These calculated values have been blurred a little, so none is exact.

As for an amorphous Ti0.50Ge0.50 contact on Ge (sample 2) with Se in place of the Ge atom at site 7 in the film (adjacent to 4 Ti and 1 Ge), the ΔE_seg (bulk reference) with approximate HSE06+SOC comes out at about -2.87 eV.
Property: 3D migration energy E_m (upper bound); system: H migration by the interstitial mechanism in SiO2 (P3221, α-quartz, charge +1); approximate DFT (r2SCAN) value: about 0.29 eV.
For reference, the approximate hybrid DFT (HSE06) (-/2-) double acceptor level above the valence band for Y-site Hf complexed with an O self-interstitial in C-type Y2O3 is about 5.7 eV.
What does approximate hybrid DFT (HSE06) give for the partition energy in In0.25Ga0.75As relative to GaAs of the In0.25Ga0.75As/GaAs(001) heterostructure with an interfacial As atom replaced by Sb (1.56×10¹⁴/cm²)? about -0.13 eV.
We consider Fm-3m CaSe(100) on Fm-3m PbSe(100), for which the approximate r2SCAN+rVV10 with HSE06 band edges conduction-band edge of the film above that of the substrate is about 0.9 eV.
Using approximate DFT (r2SCAN), we find that the ΔE (substituting for Si in Si atomic layer 2, relative to the main interface site) for the Ge/Si(111) heterojunction with B on an interfacial Ge or Si site (1.95×10¹⁴/cm²) is about 0.2 eV.
With exchange and correlation described by approximate hybrid DFT (HSE06), the (2-/4-) transition level below the conduction band for Ge-site Si complexed with a Ge vacancy in alpha-quartz GeO2 (P3_121, No. 152) (remark: the host may rearrange around Si_Ge–v_Ge(-2); Si_Ge–v_Ge(-4) may not be converged; Si_Ge–v_Ge can rearrange into a lower defect) is 0.51 eV.
Our approximate r2SCAN (VASP, relaxed) estimate of the ΔE_seg (bulk reference) for Sb-doped a-Ti0.50Si0.50/Si contact sample 7 (dopant on Si site 2, layer 2, coordination: 1 Ti + 4 Si) is about -0.6 eV.
